| Compound | Symmetry | Theory | Remark | Result |
|---|---|---|---|---|
| La2Rh3V2 | I213 | ML-r²SCAN | - | estimated energy gap 0.00 eV |
| GaLiBr3 | P21/m | ML-r²SCAN+rVV10 | - | estimated energy gap 3.56 eV |
| amorphous HfO2 on Ge7Sn | - | ML-r²SCAN with hybrid band edges | a learned potential made the glass; this method failed a lab check | electron tunneling barrier 3.08 eV |
| glassy 46WO3–42SiO2–12TiO2 (mol%) | - | ML-r²SCAN with HSE06's shift | a learned potential made the glass; this method failed a lab check | estimated Tauc gap 4.25 eV |
| HgNa6Te3 | P4/nmm | ML-r²SCAN+rVV10 | - | formation enthalpy -0.95 eV atom⁻¹ |
| InCdRbP2 | C2/m | ML-r²SCAN+rVV10 | - | formation enthalpy -0.41 eV atom⁻¹ |
| Al0.375Ga0.625As0.8125P0.1875/GaAs0.0625P0.9375 heterojunction, strained to GaP (001) | - | ML-HSE06 + SOC | this method failed a lab check | band offset VBM(Al0.375Ga0.625As0.8125P0.1875) − VBM(GaAs0.0625P0.9375) 0.33 eV |
| Ta(110) coating on KCl(001) (rock salt type) | - | ML-r²SCAN+rVV10 with HSE06 band edges | - | electron barrier height 1.86 eV |